Estimated by a model fitted to DFT

monoclinic HfO2, W-Cu pair (W_Hf–Cu_Hf) by ML-hybrid DFT (HSE06) (remark: shallow levels aren't counted) → (2+/+) defect level above the top of the valence band 0.51 eV
4H-SiC, Ni-vacancy pair (Ni_i–V_Si) by ML-estimated hybrid DFT (HSE06) → binding energy for (V_Si-Ni_i)^• from V_Si^× + Ni_i^• (positive if bound) 2.53 eV
α-Al2O3, Li-F pair (Li_Al–F_O) by estimated hybrid DFT (HSE06) → binding energy for (F_O-Li_Al)^× from F_O^• + Li_Al′ (positive if bound) 1.18 eV